Machine-learning estimates, not calculations

formula, functional, remark, work of separation per unit area [J m⁻²]
Fm-3m PtSn2(111) on P4/mmm FePt(101), ML-estimated r2SCAN+rVV10, -, 2.2
Fm-3m InTe(111) on Cmc21 Bi2SiO5(100), ML-estimated r2SCAN+rVV10, this method failed a lab check: work of separation, 0.86